Estimated by a model fitted to DFT

Compound  Space group  System  Theory  Remark  Result
4H-SiC  -  Mg_Si-Pt_Si complex  ML-estimated HSE06  shallow levels aren't counted  -1/-2 charge-state transition energy above the VBM 1.44 eV
wurtzite GaN  -  Ag on Ga's site next to Li on Ga's site  ML-HSE06  shallow levels aren't counted  transition level for -1/-2 relative to the VBM 1.45 eV
polar orthorhombic HfO2  Pca21  Ti_Hf-Na_i pair  ML-predicted HSE06  shallow levels aren't counted  0/-1 ionization level above the VBM 4.94 eV
diamond cubic Si  Fd-3m  Pd on Si's site next to interstitial C  ML-predicted HSE06  -  binding energy with the Fermi level at the conduction band's bottom 1.58 eV
θ-Al2O3  C2/m  complex of a missing Al atom and an extra, interstitial Cr atom  estimated HSE06  shallow levels aren't counted  +1/0 ionization level above the VBM 1.4 eV
diamond  -  nearest-neighbor pair of substitutional Mg on the C sublattice and Cu at a C site  ML-predicted HSE06  -  charge-neutral pair binding energy 6.77 eV
fluorite CaF2  -  +1 state of K on interstitial sites  ML-r2SCAN  -  kinetic barrier to long-range diffusion 2.22 eV
beta-Ga2O3  C2/m  nearest-neighbor pair of Mo at a Ga site and Ca in place of one Ga atom  surrogate HSE06  -  binding energy of the neutral pair 2.9 eV
ZrO2  -  -6 state of Ba on Zr moving with a neighbouring V_Zr, monoclinic  ML-r2SCAN  -  activation energy for migration 2.96 eV
2H-AlN  -  B_Al-Cl_N pair  surrogate HSE06  shallow levels aren't counted  ε(+2/+1) referenced to the valence band edge 4.57 eV
SiO2  -  interstitially diffusing C [+2], α-quartz  ML-predicted HSE06  -  hopping barrier for long-range diffusion 1.6 eV